Learned estimates of DFT results for real and hypothetical materials (not simulated directly)

crystal & space group & theory & remark & result \\
\hline
praseodymium(III) oxide & P3̄m1 & ML-DFT (r2SCAN) & - & mean electron effective mass 0.86 electron masses \\
Mg0.1875Zn0.8125O/ZnO on Al0.4375Ga0.5625N(0001) & - & ML-HSE06 with spin–orbit coupling & this method failed a lab check & electron barrier from the first layer into the second -0.27 eV \\